{"formula": "monoclinic Na₂Cu₃Si₂Se₂O₁₄", "sg": "Pc", "xc": "ML-r²SCAN", "shear modulus G [GPa]": 45}